stack with a mixed oxide of boron (50%) and scandium (50%) between amorphous SiO2 and amorphous HfO2 by ML-r2SCAN (remark: a learned potential made the glass; this method failed a lab check; the HfO2 is largely crystalline) => threshold voltage shift -0.173 V
CrHgS2 (P3m1), Hg migration by the interstitial mechanism, charge: 2, path: the easiest by ML-HSE06 on a learned potential's paths => migration barrier 0.26 eV
P6/mmm YCu5(0001) on Fm-3m PbTe(100) by ML-r2SCAN+rVV10 (remark: this method failed a lab check) => interfacial work of separation 1.50 J m⁻²
amorphous Ge76Mg24 oxide by ML-r2SCAN+rVV10 (remark: a learned potential made the glass) => formation energy E_f -1.97 eV atom⁻¹
1L GeS/Pb(111) interface by ML-r2SCAN+rVV10 with HSE06 band edges (remark: this method failed a lab check) => φBn 0.83 eV
Zr4SiC2 (Cmcm) by ML-r2SCAN => compression modulus 169 GPa
LaVON2 (P1), La and N on each other's sites, charge: 0 by ML-r2SCAN => antisite pair formation energy (nearby sites) 9.03 eV
BaGe/Ge(001) contact by ML-r2SCAN with HSE06 band edges (remark: this method failed a lab check) => φBn 0.50 eV